The numbers that follow are not calculations or measurements: all are machine-learned estimates of what the specified method would give. Some random noise has been added.

The entry for a Sb-on-O substitution next to an Ag interstitial in zirconium(IV) silicate (I4_1/amd, No. 141) records the surrogate hybrid DFT (HSE06) binding energy E_b for neutral pair from neutral constituents (positive = bound) as 3.7 eV.
Note on the first-neighbour pair formed by the bismuth-on-Mo substitution and the chlorine-on-Se substitution in ML MoSe2: neutral-pair binding energy (positive when the pair is more stable than its separate neutral parts) with surrogate hybrid DFT (HSE06) is 2.2 eV.
For the binding energy (positive if they attract) (between neutral defects) for a Mo interstitial complexed with a Nb interstitial (Moᵢ–Nbᵢ) in TeZn, the surrogate hybrid DFT (HSE06) value is about 2.17 eV.
Surrogate hybrid DFT (HSE06) puts the binding energy Eb for neutral pair from neutral constituents (energy released on pairing) for Fe on Mg's site next to N on O's site in MgO (Fm-3m) at about 4.29 eV.
Next is the B-Zn pair (B<sub>i</sub>–Zn<sub>i</sub>) in tetragonal tin monoxide, where surrogate hybrid DFT (HSE06) puts the binding energy of the complex (neutral defects, positive = bound) at 1.03 eV.
The surrogate hybrid DFT (HSE06) number for the binding energy (neutral pair relative to its separate neutral parts, positive if bound) of substitutional carbon on the Mo site directly beside a single S vacancy in ML MoS2 is 2.41 eV.
Here the E_bind (energy cost of separating the pair) for neutral pair from neutral constituents for the (Feᵢ + Ptᵢ) complex in rhombohedral lanthanum aluminate (R-3c, #167) is given by surrogate hybrid DFT (HSE06) as about 0.8 eV.
Q: What is the surrogate hybrid DFT (HSE06) E$_{b}$ for neutral defects (energy cost of separating the pair) for P on N's site next to interstitial W in wurtzite GaN (P63mc)? A: about 1.6 eV.
This section concerns C on O's site next to interstitial Au in wurtzite ZnO (P63mc), whose association energy (neutral defects, > 0 is attractive) in surrogate hybrid DFT (HSE06) is 1.8 eV.
Within surrogate hybrid DFT (HSE06), the pairing energy (energy released on pairing) for neutral pair from neutral constituents for a Cl–Cu defect pair (Cl_O–Cu_Al) in rhombohedral AlLaO3 (R-3c, #167) comes to about 4.6 eV.
Note that the surrogate hybrid DFT (HSE06) association energy (neutral defects, positive if bound) for the vacancy-Ti pair (Va_Zn–Ti_Ga) in GaInO4Zn (P2/m, No. 10, ordered alloy) is about 3.0 eV.
What does surrogate hybrid DFT (HSE06) give for the binding energy of the complex for neutral pair from neutral constituents (energy released on pairing) of substitutional As on the O site paired with substitutional Ru on the Al site (As_O–Ru_Al) in θ-Al₂O₃? about 1.8 eV.
For an As-on-B substitution next to Li in an interstitial position in c-BN, the E$_{bind}$ (positive means attraction) for neutral defects expected from surrogate hybrid DFT (HSE06) is about 1.2 eV.
At the surrogate hybrid DFT (HSE06) level, the pair binding energy (neutral defects, isolated defects minus complex) for the N_O-As_Si associate in HfSiO₄ (I4₁/amd, No. 141) is about 4.8 eV.
[surrogate hybrid DFT (HSE06)] The binding energy (positive if they attract) (between neutral defects) for the V_O-H_O associate in C-type Y2O3 is 2.07 eV.
The binding energy (positive if they attract) (between neutral defects) obtained with surrogate hybrid DFT (HSE06) for the Mo_B–Sc_i center in cubic boron monoarsenide (No. 216) is 2.8 eV.
The surrogate hybrid DFT (HSE06) number for the pairing energy (energy released on pairing) for neutral defects of the B$_{Sn}$–V$_{O}$ center in α-tin monoxide (P4/nmm) is about 0.9 eV.
